Estimated by a model fitted to DFT

Formula	Symmetry	System	Functional	Result
h-BN	-	scandium on the boron site neighboring a hydrogen interstitial	ML-estimated HSE	complex binding energy for Sc_B^× + H_i^• ⇌ (Sc_B–H_i)^• (energy released on pairing) 1.66 eV
2H-WS2	-	titanium on the tungsten site neighboring a tungsten-site vacancy	surrogate HSE	complex binding energy for Ti_W′ + V_W^× ⇌ (Ti_W–V_W)′ (energy released on pairing) 0.91 eV
α-SnO	-	barium on the tin site neighboring a beryllium interstitial	surrogate HSE	complex binding energy for neutral defects (energy released on pairing) 0.15 eV
monoclinic ZrO2	P2_1/c	silicon on the zirconium site neighboring a carbon interstitial	surrogate HSE	complex binding energy for neutral defects (energy released on pairing) 1.95 eV
4H-SiC	-	antisite carbon on the silicon sublattice neighboring platinum on the silicon site	ML-predicted HSE	complex binding energy for neutral defects (energy released on pairing) 0.42 eV
beta-Si3N4	-	potassium on the silicon site neighboring zirconium on the silicon site	ML-HSE	complex binding energy for K_Si′ + Zr_Si^× ⇌ (K_Si–Zr_Si)′ (energy released on pairing) 0.79 eV
tetragonal rutile SnO2	-	cadmium on the tin site neighboring a nitrogen interstitial	surrogate HSE	complex binding energy for Cd_Sn′ + N_i^•• ⇌ (Cd_Sn–N_i)^• (energy released on pairing) 2.85 eV
ZnGaInO4	P2/m	sodium on the zinc site neighboring titanium on the gallium site, ordered alloy structure	ML-estimated HSE	complex binding energy for Na_Zn′ + Ti_Ga^• ⇌ (Na_Zn–Ti_Ga)^× (energy released on pairing) 0.48 eV
diamond cubic Si	Fd-3m	substitutional tellurium impurity neighboring a chromium interstitial	estimated HSE	complex binding energy for Te_Si^× + Cr_i^• ⇌ (Te_Si–Cr_i)^• (energy released on pairing) 0.71 eV
wurtzite AlN	-	manganese on the aluminum site neighboring zinc on the aluminum site	ML-predicted HSE	complex binding energy for EF at midgap (energy released on pairing) -0.32 eV
ZrSiO4	I4_1/amd	hafnium on the zirconium site neighboring lithium on the zirconium site	ML-HSE	complex binding energy for Hf_Zr^× + Li_Zr^• ⇌ (Hf_Zr–Li_Zr)^• (energy released on pairing) 0.07 eV
wurtzite ZnO	-	nitrogen on the oxygen site neighboring a copper interstitial	surrogate HSE	complex binding energy for EF at the VBM (energy released on pairing) -1.05 eV
Si2N2O	Cmc21	Ga on Si's site next to a vacancy of Si	ML-HSE	complex binding energy for EF at midgap (energy released on pairing) -0.7 eV
bixbyite In2O3	Ia-3	manganese on the indium site neighboring a manganese interstitial	ML-HSE	complex binding energy for Mn_In^× + Mn_i^• ⇌ (Mn_In–Mn_i)^• (energy released on pairing) 0.78 eV
2H-MoS2	-	niobium on the molybdenum site neighboring antimony on the molybdenum site	ML-estimated HSE	complex binding energy for Nb_Mo′ + Sb_Mo′ + h⁺ ⇌ (Nb_Mo–Sb_Mo)′ (energy released on pairing) -0.18 eV
zinc-blende Si0.5Ge0.5	-	cobalt on the germanium site neighboring a fluorine interstitial, ordered alloy structure	surrogate HSE	complex binding energy for Co_Ge^× + F_i′ ⇌ (Co_Ge–F_i)′ (energy released on pairing) 0.47 eV
wurtzite GaN	-	magnesium on the gallium site neighboring zirconium on the gallium site	surrogate HSE	complex binding energy for Mg_Ga′ + Zr_Ga^• ⇌ (Mg_Ga–Zr_Ga)^× (energy released on pairing) 0.54 eV
tetragonal SrTiO3	I4/mcm	S on O's site next to a vacancy of O	surrogate HSE	complex binding energy for EF at the CBM (energy released on pairing) 0.21 eV
cubic GaAs	-	germanium on the gallium site neighboring a gallium-site vacancy	ML-estimated HSE	complex binding energy for Ge_Ga^• + V_Ga′′′ ⇌ (Ge_Ga–V_Ga)′′ (energy released on pairing) 0.92 eV
argutite (GeO2)	-	sodium on the germanium site neighboring sulfur on the oxygen site	estimated HSE	complex binding energy for Na_Ge′′ + S_O^× ⇌ (Na_Ge–S_O)′′ (energy released on pairing) 1.23 eV
periclase (MgO)	-	lanthanum on the magnesium site neighboring antisite magnesium on the oxygen sublattice	ML-estimated HSE	complex binding energy for La_Mg^• + Mg_O′ ⇌ (La_Mg–Mg_O)^× (energy released on pairing) 1.18 eV
HfZrO4	Pc	B on Hf's site next to a vacancy of Zr, an ordered alloy	estimated HSE	complex binding energy for B_Hf′ + V_Zr′′ ⇌ (B_Hf–V_Zr)′′′ (energy released on pairing) 0.79 eV
monoclinic HfO2	-	lutetium on the hafnium site neighboring phosphorus on the hafnium site	surrogate HSE	complex binding energy for Lu_Hf′ + P_Hf^• ⇌ (Lu_Hf–P_Hf)^× (energy released on pairing) 0.53 eV
ZnTe	F-43m	Al on Zn's site next to interstitial Cl	ML-estimated HSE	complex binding energy for EF at the CBM (energy released on pairing) 0.58 eV
cubic Y2O3	Ia-3	Ga on Y's site next to interstitial vanadium (V, which isn't a vacancy)	ML-estimated HSE	complex binding energy for Ga_Y^× + vanadium_i^••• ⇌ (Ga_Y–vanadium_i)^••• (energy released on pairing) 1.02 eV
α-Al2O3	R-3c	scandium on the aluminum site neighboring zirconium on the aluminum site	surrogate HSE	complex binding energy for Sc_Al′ + Zr_Al′ ⇌ (Sc_Al–Zr_Al)′′ (energy released on pairing) 1.4 eV
beta-Ga2O3	C2/m	iodine on the oxygen site neighboring a carbon interstitial	ML-estimated HSE	complex binding energy for neutral defects (energy released on pairing) 0.1 eV
zinc-blende GaSb	F-43m	Al on Ga's site next to Ga on Sb's site	ML-HSE	complex binding energy for Al_Ga^× + Ga_Sb′ ⇌ (Al_Ga–Ga_Sb)′ (energy released on pairing) 0.14 eV
alpha-quartz SiO2	P3_221	zinc on the silicon site neighboring a nitrogen interstitial	ML-predicted HSE	complex binding energy for Zn_Si^× + N_i^• ⇌ (Zn_Si–N_i)^• (energy released on pairing) 3.23 eV
zinc-blende InP	F-43m	nitrogen interstitial neighboring a nickel interstitial	ML-estimated HSE	complex binding energy for neutral defects (energy released on pairing) 0.63 eV
wurtzite BeO	-	calcium on the beryllium site neighboring a nickel interstitial	ML-estimated HSE	complex binding energy for neutral defects (energy released on pairing) 0.49 eV
2H-WSe2	P63/mmc	Ca on W's site next to interstitial K	ML-predicted HSE	complex binding energy for Ca_W′′ + K_i^• ⇌ (Ca_W–K_i)′ (energy released on pairing) 0.93 eV